{"formula": "PdMn3Li4F16", "sg": "P-1", "xc": "ML-r2SCAN+rVV10", "hole mass [m_e]": 8}
{"formula": "NiMn2As11O22", "sg": "Pm", "xc": "ML-r2SCAN+U", "hole mass [m_e]": 12}
{"formula": "HfO5C2", "sg": "I-4m2", "xc": "ML-r2SCAN+rVV10", "hole mass [m_e]": 2.0}
{"formula": "AlK3As4Se2O19", "sg": "P1", "xc": "ML-r²SCAN", "hole mass [m_e]": 12}
{"formula": "MnMgSr3O6", "sg": "Cm", "xc": "ML-r2SCAN+U", "hole mass [m_e]": 5}
{"formula": "La2CN3Cl", "sg": "Cmmm", "xc": "ML-r²SCAN", "hole mass [m_e]": 1.4}
{"formula": "Sr2NdRuO6", "sg": "I4/m", "xc": "ML-r²SCAN", "hole mass [m_e]": 4}
{"formula": "PbLiCl3", "sg": "Cmcm", "xc": "ML-r2SCAN+rVV10", "hole mass [m_e]": 1.5}
{"formula": "V2Al4Na2K2S13", "sg": "C2/c", "xc": "ML-r²SCAN", "hole mass [m_e]": 4}
{"formula": "CaSiB2O6", "sg": "R-3", "xc": "ML-r²SCAN", "hole mass [m_e]": 4}
{"formula": "La2CBr2", "sg": "P-3m1", "xc": "ML-r²SCAN", "hole mass [m_e]": 2.3}
{"formula": "Cu2SiF8", "sg": "C2/m", "xc": "ML-r²SCAN", "hole mass [m_e]": 11}
{"formula": "RbK3ICl3F16", "sg": "C2/c", "xc": "ML-r²SCAN", "hole mass [m_e]": 27}
{"formula": "ThCe2Sr3N6", "sg": "C2/m", "xc": "ML-r²SCAN", "hole mass [m_e]": 1.2}
{"formula": "C6H8BaO10S2", "sg": "P-1", "xc": "ML-r2SCAN+rVV10", "hole mass [m_e]": 11}
{"formula": "WMoAl2Ba4O12", "sg": "P21/c", "xc": "ML-r2SCAN+U", "hole mass [m_e]": 5}
{"formula": "OsO5As", "sg": "C2/c", "xc": "ML-r²SCAN", "hole mass [m_e]": 1.5}
{"formula": "Al12Mg4HfSm2O27", "sg": "P-1", "xc": "ML-r²SCAN", "hole mass [m_e]": 7}
{"formula": "CuOsBr6", "sg": "C2/m", "xc": "ML-r2SCAN+rVV10", "hole mass [m_e]": 2.5}
{"formula": "ZnSrSeO", "sg": "P4/nmm", "xc": "ML-HSE06 with spin-orbit coupling where it matters, averaged at 300 K, over all directions", "mean hole mass in HSE06 [mₑ]": 0.7}
{"formula": "Ga2Gd4S9", "sg": "P21/c", "xc": "ML-r²SCAN", "hole mass [m_e]": 1.7}
{"formula": "ReLa6Cl10", "sg": "P1", "xc": "ML-r2SCAN+rVV10", "hole mass [m_e]": 3.2}
{"formula": "MnTi5La2SrO15", "sg": "R3", "xc": "ML-r2SCAN+U", "hole mass [m_e]": 9}
{"formula": "Cs4CdSb2Cl12", "sg": "P-1", "xc": "ML-r2SCAN+rVV10", "hole mass [m_e]": 1.7}
{"formula": "TlB15As8P8", "sg": "C2", "xc": "ML-r²SCAN", "hole mass [m_e]": 0.4}
{"formula": "SnAlSc3S7", "sg": "P63", "xc": "ML-r²SCAN", "hole mass [m_e]": 1.0}
{"formula": "NaCaZnScTi4O12", "sg": "C2", "xc": "ML-r²SCAN", "hole mass [m_e]": 4}
{"formula": "InTa3I4F32", "sg": "P63/mcm", "xc": "ML-r2SCAN+rVV10", "hole mass [m_e]": 20}
{"formula": "K7O2I2F", "sg": "I4/mmm", "xc": "ML-r2SCAN+rVV10", "hole mass [m_e]": 1.9}
{"formula": "C16H11N3", "sg": "P-1", "xc": "ML-r2SCAN+rVV10", "hole mass [m_e]": 6}
{"formula": "tungsten difluoride dioxide", "sg": "Pmc21", "xc": "ML-r²SCAN", "hole mass [m_e]": 2.3}
{"formula": "Cd3As2Se2O3", "sg": "P21/c", "xc": "ML-r2SCAN, without spin-orbit coupling, averaged at 300 K, over all directions", "mean hole mass [mₑ]": 0.9}